Machine-learning estimates, not calculations

When the ZnGa2Se4(100) [I-4]/AlInP2(001) [P-4m2] [zincblende (100)] interface is calculated with ML-estimated r²SCAN+rVV10, the work of separation is 0.38 J/m².
When Pm-3m NdHg(110) on Fm-3m Na2Te(110) is calculated with ML-estimated r²SCAN+rVV10 (remark: this method failed a lab check: work of separation), the work of separation is 0.89 J/m².
When the Ir4Si5(100) [P21/m]/ZnSe(110) [F-43m] interface is calculated with ML-estimated r²SCAN+rVV10 (remark: this method failed a lab check: work of separation), the work of separation is 0.72 J/m².
We ran ML-estimated r²SCAN+rVV10 on P63/mmc Ti2GaC(0001) on Fm-3m Ag(100) and found that its work of separation is 3.31 J/m².
We ran ML-estimated r²SCAN+rVV10 on the HfS3(001) [P21/m]/KAgO(101) [I4/mmm] interface and found that its work of separation is 0.29 J/m².
We ran ML-estimated r²SCAN+rVV10 on the IrO2(100) [P42/mnm]/AlB2(0001) [P6/mmm] interface and found that its work of separation is 6.03 J/m².
When the PdCoO2(0001) [R-3m]/TaC(100) [Fm-3m] interface is calculated with ML-estimated r²SCAN+rVV10, the work of separation is 3.96 J/m².
We ran ML-estimated r²SCAN+rVV10 on the InSe(0001) [R3m]/BeTe(110) [F-43m] interface and found that its work of separation is 0.16 J/m².